Properties predicted by machine learning for real and hypothetical materials (not simulated directly)

scandium aluminum boride ScAl2B6 (space group P6/mmm)
functional: ML-r2SCAN, quasi-harmonic to first order
mean linear thermal expansion at 300 K by r2SCAN: 8.4 10⁻⁶/K

Si2CO2 (space group P21)
functional: ML-r2SCAN+rVV10
estimated band gap: 4.22 eV

cesium potassium gold phosphide CsK2Au3P2 (space group R-3m)
functional: ML-r2SCAN+rVV10
energy of formation: -0.56 eV/atom

bilayer of Nb3CrSe8
functional: ML-r2SCAN+rVV10
remark: this method failed a lab check
work of separation: 0.358 J/m²

AlN(000-1) covered by Pd5B2
functional: ML-DFT (r2SCAN)
interface energy: 1.86 J/m²

Al0.875In0.125Sb/Ga0.125In0.875As, strained to Al0.5625Ga0.4375As0.25Sb0.75 (001)
functional: ML-HSE06 with spin–orbit coupling
remark: this method failed a lab check
electron barrier from the first layer into the second: -1.23 eV

calcium niobium oxide CaNb2O6 (space group Pbam)
functional: ML-DFT (r2SCAN)
hole mass: 2.64 m_e

BeO(10-10) grown on LuNbO4(110)
functional: ML-r2SCAN+rVV10
remark: this method failed a lab check
work of separation: 1.33 J/m²

Ga0.5In0.5As/Ga0.75Al0.25Sb, strained to GaP (001)
functional: ML-HSE06 with spin–orbit coupling
remark: this method failed a lab check
hole barrier from the first layer into the second: -0.88 eV

MoC(10-10) contact to orthorhombic BaTiO3(100)
functional: ML-r2SCAN+rVV10 with HSE06 band edges
remark: this method failed a lab check
electron barrier: 1.19 eV

Ga3Ni intermetallic (space group C2/m)
functional: ML-DFT (r2SCAN)
phonon-limited resistivity at 300 K: 17.4 μΩ cm

Ba3As2O8(01-15) grown on cubic CuI(110)
functional: ML-r2SCAN+rVV10
remark: this method failed a lab check
work of separation: 0.52 J/m²

W3Ti gate electrode on a-HfO2, interfacial oxygen 2 nm⁻²
functional: ML-DFT (r2SCAN)
remark: a learned potential made the glass; this method failed a lab check
effective work function: 3.90 eV

SrIrCu intermetallic (space group C2/m)
functional: ML-r2SCAN+rVV10
energy of formation: -0.17 eV/atom

Sc2CF2 (space group P-3m1)
functional: ML-r2SCAN and r2SCAN+rVV10
electronic permittivity: 6.49

Cu3Au(111)/rock salt-type KBr(001)
functional: ML-r2SCAN+rVV10 with HSE06 band edges
electron barrier: 2.59 eV

YV3 intermetallic (space group P-3m1), (0001) slab
functional: ML-DFT (r2SCAN)
surface energy: 1.11 J/m2

Ba6Sn2OS (space group P1)
functional: ML-r2SCAN+rVV10
energy of formation: -1.49 eV/atom

PbHf0.75Zr0.25O3/PbTi0.75Hf0.25O3, strained to CaZrO3 (001)
functional: an ML model of a dielectric-dependent hybrid with spin–orbit coupling
remark: this method failed a lab check
hole barrier from the first layer into the second: -0.16 eV

barium iridium oxide BaIr2O5 (space group P4/mmm)
functional: ML-DFT (r2SCAN)
energy of formation: -1.33 eV/atom

Hf2TiC2 (space group Pmmn)
functional: ML-DFT (r2SCAN)
energy of formation: -0.86 eV/atom

Tl(0001)/rhombohedral perovskite-type LaAlO3(11−20)
functional: ML-r2SCAN+rVV10
remark: this method failed a lab check
work of separation: 0.54 J/m²

PtCoO2(01-12) contact to SrN6(011)
functional: ML-r2SCAN+rVV10 with HSE06 band edges
remark: this method failed a lab check
electron barrier: 2.60 eV

SnGe2H2F8 (space group P-1)
functional: ML-hybrid DFT (HSE06)
estimated band gap: 5.69 eV